Output of a DFT surrogate for possibly hypothetical materials (not calculations):

Formula, Space group, Case, Method, Remark, Result
ordered Mg0.5Zn0.5Te0.5Se0.5, R3m, bromine on the selenium site, ML-DD-RSH-CAM, further charges may be stable, charge-state transition level (0/-1) referenced to the VBM 2.91 eV
Ta2NbAlP6O24, R3, -, ML-HSE, -, ε_∞ 2.89